Surrogate-model predictions

At the estimated r2SCAN+rVV10 level, a film of hexagonal Hf₅Al₃N(101̄0) on cubic lanthanum oxide (110) (remark: this method failed a lab check: work of separation) shows a work of separation of 1.34 J/m². At the estimated r2SCAN+rVV10 level, a film of tetragonal Nb₃Si₂(100) on tetragonal platinum(II) sulfide (101) (remark: this method failed a lab check: work of separation) shows a work of separation of 3.57 J/m². According to estimated r2SCAN+rVV10, a film of rock-salt ThGe(100) on trigonal tantalum hemicarbide (0001) has a work of separation of 3.25 J/m². According to estimated r2SCAN+rVV10, a film of tetragonal scandium vanadate (100) on α-CaF₂(111) has a work of separation of 0.81 J/m². At the estimated r2SCAN+rVV10 level, a film of body-centered cubic molybdenum(100) on tetragonal magnesium fluoride (110) (remark: this method failed a lab check: work of separation) shows a work of separation of 0.9 J/m². At the estimated r2SCAN+rVV10 level, R-3 BaSnF6(01-12) on Fd-3m C(100) shows a work of separation of 0.46 J/m². According to estimated r2SCAN+rVV10, a film of orthorhombic HfGeTe₄(010) on cubic sodium sulfide (110) has a work of separation of 0.24 J/m². According to estimated r2SCAN+rVV10, La(001) on NbO(110) (niobium monoxide structure) (remark: this method has passed no lab check, and failed one on pairs that react) has a work of separation of 3.03 J/m². At the estimated r2SCAN+rVV10 level, a film of tetragonal CoPt(101) on bct indium(001) shows a work of separation of 2.45 J/m². At the estimated r2SCAN+rVV10 level, the platinum(001)/yttrium tantalate (1̄11) interface (remark: this method failed a lab check: a work of adhesion's change between two substrates) shows a work of separation of 1.07 J/m². At the estimated r2SCAN+rVV10 level, a film of tetragonal iron trigallide (001) on P-AuBr(001) shows a work of separation of 0.46 J/m². According to estimated r2SCAN+rVV10, a film of B2 thallium chloride (110) on orthorhombic MgTe₂O₅(001) has a work of separation of 0.29 J/m².